Surrogate-model predictions

With surrogate HSE06, we obtain for Ag on Al's site next to Be on Al's site in θ-Al2O3 a binding energy (positive if they attract) (between neutral defects) of 0.65 eV.